At the ML-RPBE level, a (201)-oriented surface of monoclinic Sr3CaIr2O9 [#11] shows a DFT-RPBE adsorption energy E_ads of C of 2.78 eV.

At the ML-r2SCAN level, largely disordered Al3Pt in contact with a-ZrO2, with 7 interfacial O atoms per nm² (remark: a learned potential made the glass) shows a work of separation with slabs frozen at the interface geometry of 3.45 J/m^2.

According to ML-r2SCAN on a learned potential's paths, Np vacancy (V_{Np}) diffusion in orthorhombic NaLiNpO4 [#74] (ion charge: 1, path: the easiest) has an E_mig of 2.49 eV.

According to ML-r2SCAN+rVV10, the (0001) surface of Li2AlNbO4 [P63/mmc] has a surface energy of 1.28 J/m^2.

According to ML-r2SCAN with HSE06 band edges, Sc vacancy in ScZnPO [P4/nmm] (in the growth that favours it most) (remark: further charges may be stable) has a defect formation energy at mid-gap of 2.00 eV.

At the ML-r2SCAN level, Sn2MgPt4 [Pnma] shows a predicted energy band gap of 0.00 eV.

According to ML-r2SCAN, Zr3Fe3As [Cmm2] has a ΔH_f of -0.41 eV/atom.

According to ML-r2SCAN+rVV10, monoclinic Sr3SeGa3 [#12] has a predicted energy band gap of 0.00 eV.

At the ML-r2SCAN+rVV10 level, the monolayer GaSe/IrO2(110) interface shows an unrelaxed interfacial cleavage energy of 0.42 J/m^2.

At the ML-r2SCAN and HSE06 level, AgScCu2F8 [I422] shows an electronic dielectric constant of 2.57.

According to ML-r2SCAN+rVV10 with HSE06 band edges, the Rh(111)/Sr2TiO4(001) (K2NiF4 structure) interface has a Schottky barrier Φ_n of 1.08 eV.

At the ML-r2SCAN+rVV10 level, IrN3F2 [P3m1] shows a compression modulus of 23.1 GPa.

At the ML-r2SCAN with HSE06 band edges level, the O-terminated diamond(110)–SnP3 interface (remark: this method failed a lab check) shows a Schottky barrier Φ_n of 2.91 eV.

At the ML-r2SCAN level, triclinic Ti9Si3Sn2B4 [#2] shows a predicted energy band gap of 0.00 eV.

At the ML-r2SCAN+rVV10 level, the K(110)/PbO(001) (litharge structure) interface (remark: this method failed a lab check) shows an interface separation energy of 0.19 J/m^2.

At the ML-r2SCAN level, amorphous SiO2/HfO2 with an oxide layer of 75% Tb and 25% Li (remark: a learned potential made the glass; this method failed a lab check; the HfO2 is largely crystalline) shows a threshold voltage shift of -0.589 V.

At the ML-r2SCAN+rVV10 level, orthorhombic Hf3PtN [#63] shows a compression modulus of 203 GPa.

According to ML-r2SCAN+rVV10, triclinic NaSrSbSe3 [#1] has a ΔH_f of -1.25 eV/atom.

At the ML-r2SCAN+rVV10 level, a-Al0.57La0.22Ti0.21O1.605 (remark: a learned potential made the glass) shows a volumetric mass density of 4.20 g/cc.

At the ML-r2SCAN+rVV10 level, orthorhombic KInBr4 [#52] shows a compression modulus of 12.7 GPa.

According to ML-HSE06+SOC, the Ge0.9375Si0.0625–Si0.875Ge0.09375Sn0.03125 heterointerface on Si0.84375Ge0.15625(001) (remark: this method failed a lab check) has a conduction-band offset (Si0.875Ge0.09375Sn0.03125 minus Si0.0625Ge0.9375) of -0.35 eV.

According to ML-r2SCAN+U and HSE06, trigonal NaCoGaF6 [#163] has a static k value of 5.38.

According to ML-r2SCAN+rVV10 with HSE06 band edges, full-Heusler Co2FeGa(100) on an orthorhombic AgCu2PS4(010) substrate (remark: this method failed a lab check) has a Schottky barrier Φ_n of 1.79 eV.

At the ML-r2SCAN+rVV10 level, BaRuO3(110) (P4mm) covered by cubic Pd16S7(110) (remark: this method failed a lab check) shows a work of separation per unit area of 1.64 J/m^2.

At the ML-r2SCAN level, Se and N on each other's sites in Sc2(SeN2)3 [R-3c] (charge: 0) shows a ΔE for site exchange of a nearby atom pair of 3.35 eV.

At the ML-r2SCAN level, rhombohedral Sc2SnSb [#166] shows a ΔH_f of -0.81 eV/atom.

At the ML-r2SCAN level, a (100)-oriented surface of orthorhombic Ta3AlB4 [#47] shows a work function Φ of 4.44 eV.

At the ML-HSE06+SOC level, the Ga0.1875In0.8125As–AlSb0.6875As0.3125 heterointerface on GaSb(001) (remark: this method failed a lab check) shows a conduction-band offset (AlAs0.3125Sb0.6875 minus In0.8125Ga0.1875As) of 1.18 eV.

According to ML-r2SCAN, monoclinic CsCo4Te4 [#12] has a plasma energy of 1.37 eV.

According to ML-r2SCAN with hybrid band edges, amorphous La0.9Mg0.1S1.45 on monolayer MoSe2 (remark: a learned potential made the glass; this method failed a lab check) has a ΔE_c (barrier for electrons) of 2.12 eV.

At the ML-r2SCAN level, hexagonal YTi8Nb7Ga [#187] shows a modulus of elasticity in shear of 33.4 GPa.

According to ML-r2SCAN, monoclinic ZnGa4Ni3Sb12Pt4 [#10] has a compression modulus of 97 GPa.